Machine-learning estimates, not calculations

crystal	system	functional	binding energy (positive if they attract) (Fermi level at the valence band's top) [eV]
c-Si	iron-chlorine pair (Feᵢ–Clᵢ)	ML-predicted HSE06	0.01